Calculated results with some random noise added

At the approximate HSE06 level, the Al_Hf-Sr_Hf pair in HfZrO4 (space group Pc) (an ordered alloy) (remark: the host may rearrange around Al_Hf–Sr_Hf(0)) shows a binding energy for all-neutral constituents of 1.4 eV.